Machine-learning estimates, not calculations

wurtzite ZnO, diffusion of Zn-site Re via Zn vacancies, charge state -2 / surrogate hybrid DFT (HSE06) / migration barrier 1.62 eV
wurtzite BeO, interstitial S diffusion, charge state -2 / surrogate hybrid DFT (HSE06) / migration barrier 2.48 eV
ZrO2 (P21/c), C migration by the interstitial mechanism, monoclinic, charge 0 / ML-predicted DFT (r2SCAN) / migration barrier 2.02 eV
diamond-cubic Si, interstitial Al diffusion, charge state -1 / estimated DFT (r2SCAN) / migration barrier 1.04 eV
rutile GeO2, interstitial Br diffusion, charge state -1 / ML-DFT (r2SCAN) / migration barrier 0.45 eV
rutile SnO2, interstitial Ti diffusion, charge state +1 / ML-predicted DFT (r2SCAN) / migration barrier 0.96 eV
zinc blende ZnTe, interstitial Fe diffusion, charge state +1 / surrogate DFT (r2SCAN) / migration barrier 0.3 eV
CaF2 (Fm-3m), Hf migration by the vacancy mechanism, fluorite-type, on Ca's site, paired with a vacancy of Ca, charge -2 / ML-DFT (r2SCAN) / migration barrier 2.63 eV